Estimated by a model fitted to DFT

* I-42m Cu2CdSiTe4 (103) covered by Fm-3m DyH2 (111): ML-predicted r2SCAN+rVV10 (remark: this method failed a lab check: work of separation) work of separation W_sep 1.19 J m⁻²
* Pm-3n Nb3Ge(100) on Fm-3m ScS(100): ML-predicted r2SCAN+rVV10 work of separation W_sep 2.02 J m⁻²
* P63/mmc BaAgP (10-10) covered by P6/mmm YCo5 (11-21): ML-predicted r2SCAN+rVV10 (remark: this method failed a lab check: work of separation) work of separation W_sep 1.72 J m⁻²
* Amm2 BaTiO3(100) on I-42m Cu2HgGeS4(001): ML-predicted r2SCAN+rVV10 work of separation W_sep 0.89 J m⁻²
* Fm-3m ZrC(100) on Pm-3m BaZrO3(100): ML-predicted r2SCAN+rVV10 (remark: this method failed a lab check: work of separation) work of separation W_sep 1.23 J m⁻²
* P6/mmm YB2 (11-20) covered by Pnma Ni2Si (101): ML-predicted r2SCAN+rVV10 work of separation W_sep 3.43 J m⁻²
* interface between CuPd (110) and SrMoO4 (001): ML-predicted r2SCAN+rVV10 (remark: this method failed a lab check: a work of adhesion's change between two substrates) work of separation W_sep 0.76 J m⁻²
* Pnma Cs2S (101) covered by Pnma Cr3C (010): ML-predicted r2SCAN+rVV10 (remark: this method failed a lab check: work of separation) work of separation W_sep 1 J m⁻²
* P4/mmm FePt(100) on Fm-3m Cu(111): ML-predicted r2SCAN+rVV10 work of separation W_sep 3.44 J m⁻²
* I4/mmm MoSi2 (101) covered by I41/amd Mo2N (100): ML-predicted r2SCAN+rVV10 work of separation W_sep 3.21 J m⁻²
* Cmm2 V2MoO8 (010) covered by I-4 Cu2ZnSnS4 (100): ML-predicted r2SCAN+rVV10 work of separation W_sep 0.49 J m⁻²
* Pm-3m RuAl(100) on Im-3m Fe(100): ML-predicted r2SCAN+rVV10 work of separation W_sep 6.26 J m⁻²